# Machine-learning estimates for materials that may not exist (not simulated directly)

Within ML-r2SCAN+rVV10, La12HgSr6 intermetallic (space group R-3) is found to have a ρ of 5.0 g/cc.